At the ML-r2SCAN+rVV10 with HSE06 band edges level, the CuAu (101)–fluorite-type lead fluoride (110) interface shows a Schottky barrier to the conduction band of 2.6 eV.

According to ML-r²SCAN, Sc2Mg3Zn (space group P4mm, no. 99) has a shear modulus G of 33 GPa.

At the ML-r²SCAN level, Nb3B2 (space group P4/mbm, no. 127) shows an electrical resistivity at 300 K of 9 micro-ohm cm.

At the ML-r²SCAN level, Zn2GaNbN4 (space group Pmn2_1, no. 31) (at 300 K) shows a κL (isotopically pure) of 41 W/(m K).

At the ML-HSE06 + spin-orbit coupling level, Zn0.75Cd0.25Se0.4375Te0.5625/In0.4375Al0.5Ga0.0625As0.75P0.25 on In0.625Ga0.375As(001) (remark: this method failed a lab check) shows a CBO (In0.4375Al0.5Ga0.0625As0.75P0.25 relative to Zn0.75Cd0.25Se0.4375Te0.5625) of -0.1 eV.

At the ML-r²SCAN level, KLa7Y6S20 (space group R3m) (at 300 K) shows a κL (isotopically pure) of 1.6 W/(m K).

At the ML-r2SCAN with HSE06 band edges level, the point defect In_Al in InAlP2 (space group I-42d, no. 122) (in the growth that favours it most) (remark: further charges may be stable) shows an E_form (EF at midgap) of 0.1 eV.

According to ML-r²SCAN, amorphous Hf0.72Zr0.22Sr0.06O1.94 (remark: a learned potential made the glass) has an εs of 20.

At the ML-r²SCAN level, a (100) slab of Au2TiAl (space group Fm-3m, no. 225) shows an electron work function of 4.7 eV.

According to ML-HSE, amorphous germanium aluminum oxynitride (Ge0.92Al0.08O1.063N0.598) (remark: a learned potential made the glass) has a predicted band gap including tail states of 3.5 eV.

According to ML-r2SCAN with HSE06 band edges, the LaRu2/4H-SiC (0001) contact (remark: this method failed a lab check) has a Schottky barrier to the conduction band of 1.2 eV.

According to ML-r²SCAN, a (120) slab of Be2GeO4 (space group Pmn2_1, no. 31) has an ionization energy of 7.7 eV.

According to ML-r²SCAN, the (201) surface of MgTi3C2N2 (space group P-4m2) has a surface formation energy of 1.6 J/m².

At the ML-r²SCAN level, a Hf3Ru gate electrode on amorphous zirconia, with 7 O/nm² at the interface (remark: a learned potential made the glass) shows an unrelaxed interfacial separation energy per unit area of 3.8 J/m².

According to ML-r2SCAN+rVV10 with HSE06 band edges, cubic silicon (111) on tetragonal tin monoxide (001) has a VBO (Si relative to SnO) of -0.2 eV.

According to ML-r²SCAN, BaMgPF (space group P4/nmm, no. 129) (temperature: 300) has a r2SCAN-BTE orientationally averaged lattice thermal conductivity at 300 K in the isotopically pure limit of 6 W/(m K).